- Sr₂Bi₂O₂Se₃ in C2/m, #12: ML-r2SCAN+rVV10 ZPE 30.8 meV per atom
- RhWSi in Pnma, #62: ML-r²SCAN ZPE 42.0 meV per atom
- RbLiCdS₂ in I4̄m2, #119: ML-r2SCAN+rVV10 ZPE 33.9 meV per atom
- GaOF in Pca2₁, #29: ML-r2SCAN+rVV10 ZPE 66.8 meV per atom
- MnAgAs in Cmme, #67: ML-r²SCAN ZPE 23.5 meV per atom
- SrPoBi6PdSe2O18 in Ccc2: ML-r²SCAN ZPE 55.3 meV per atom
- Rb₂PrMoO₄(PO₄) in Ibca, #73: ML-r²SCAN ZPE 68.5 meV per atom
- BaSrMnTe₃ in Pnma, #62: ML-r2SCAN+rVV10 ZPE 18.5 meV per atom